{"formula": "Cd8MoO32Sc7", "sg": "C2", "xc": "ML-hybrid DFT (HSE06)", "predicted band gap [eV]": 2.0}
{"formula": "Au4Co2In3Sb", "sg": "P3m1", "xc": "ML-hybrid DFT (HSE06)", "predicted band gap [eV]": 0.0}